Q: What does ML-r2SCAN+rVV10 with HSE06 band edges give for the Ba4Sb2O(001) [I4/mmm]/GaSb(110) [F-43m] heterojunction?
A: The valence offset (film less substrate) is -0.21 eV.

Task: estimate the ML-HSE06 result for the (10-11) facet of ZnSiF6 [#148] (from the bulk band edges).
Answer: ionization energy 11.95 eV

Task: estimate the ML-r2SCAN+rVV10 result for amorphous Si64Y29Zr7 oxynitride with 62% N (remark: a learned potential made the glass).
Answer: formation energy -2.07 eV/atom

Q: What does an ML model of the study of a defect (r2SCAN, against HSE06's band edges) give for H in an interstitial position (H_{i}) in ZnP2Cl [#14] (remark: further charges may be stable)?
A: The defect's formation energy in mid-gap, under the growth that favours it is 1.47 eV.

Task: estimate the ML-r2SCAN+rVV10 with HSE06 band edges result for P4/nmm AcOBr(001) on Pnma Sb2Se3(101).
Answer: valence offset (film less substrate) -1.56 eV

Task: estimate the ML model of the study of adsorption in HSE06+D4 (starting from r2SCAN's structures) result for the (311) surface of PuSe [Fm-3m].
Answer: adsorption energy of H by HSE06+D4 -0.39 eV

Q: What does ML-r2SCAN give for CoPt15Se16 [#69] (temperature: 300)?
A: The mean lattice thermal conductivity with one isotope of each element at 300 K by the Boltzmann equation in r2SCAN is 16.4 W/(m K).

Task: estimate the ML-r2SCAN result for the Mo host with Re solute at T = 650 K.
Answer: free energy of segregation to grain boundaries -0.30 eV

Task: estimate the ML-HSE06 result for the (0 1 0) facet of Ba7RaSr14Cu2O24 [#19] (from the bulk band edges).
Answer: ionization energy 3.71 eV

Q: What does ML-r2SCAN with HSE06's shift give for 75TeO2·25La2O3 glass (remark: a learned potential made the glass; this method failed a lab check)?
A: The predicted Tauc gap is 3.80 eV.

Task: estimate the ML-r2SCAN result for Pt5AgP2 [Immm].
Answer: shear modulus 44.1 GPa

Task: estimate the ML-PBEsol result for the (10-10) facet of Mg2Pt7 [#162].
Answer: surface energy 1.88 J/m2

Task: estimate the ML-r2SCAN+rVV10 result for V(110) in contact with YAlO3(010) (remark: this method failed a lab check).
Answer: work of separation 3.10 J/m²

Task: estimate the ML-r2SCAN result for amorphous SiO2/HfO2 with a mixed-oxide dipole layer (75% Pr, 25% Pb) (remark: a learned potential made the glass; this method failed a lab check; the HfO2 is largely crystalline).
Answer: threshold shift -0.717 V

Q: What does ML-r2SCAN give for MgB26 [P-4n2]?
A: The hole mass is 0.87 m_e.

Task: estimate the ML-r2SCAN result for a crystalline Mo3NiN4 electrode on a-Al2O3, with 7 O/nm² at the interface (remark: a learned potential made the glass).
Answer: unrelaxed work of separation 2.62 J/m²

Task: estimate the ML-r2SCAN result for amorphous SiO2/HfO2 with a mixed-oxide dipole layer (75% Bi, 25% In) (remark: a learned potential made the glass; this method failed a lab check; the HfO2 is largely crystalline).
Answer: threshold shift -0.586 V

Task: estimate the ML-r2SCAN+rVV10 result for the (0 1 -1) facet of ordered Tl2Ge0.5Si0.5S3 [#1] (from the bulk band edges).
Answer: ionization energy 5.24 eV

Task: estimate the ML-r2SCAN+rVV10 result for Sr6O5 [#12].
Answer: shear modulus 50 GPa

Task: estimate the ML-HSE06 result for Nb2SiO5 [C2/m].
Answer: predicted band gap 0.90 eV

Q: What does ML-r2SCAN+rVV10 give for single-layer PdSe2/Os(10-10)?
A: The unrelaxed work of separation is 4.60 J/m².

Task: estimate the ML-HSE06+D3 result for MnTiSi2Se6 [#146].
Answer: predicted band gap 1.39 eV

Q: What does ML-HSE06 give for a Te monovacancy (VTe) in IrPTe [#61] (remark: further charges may be stable)?
A: The transition level above valence band (+1/0) is 0.79 eV.

Task: estimate the ML-r2SCAN result for the (1 1 3) facet of Ti2GaSi3 [#38].
Answer: adsorption energy of CO by r2SCAN -1.61 eV